# Surrogate-model predictions for known or invented materials (not simulated directly)

When Hg0.3125Zn0.625Cd0.0625S0.625Se0.375/Hg0.3125Zn0.6875S0.9375Se0.0625 on ZnSe(001) is calculated with ML-HSE06 + SOC, the estimated first layer's gap is 1.68 eV.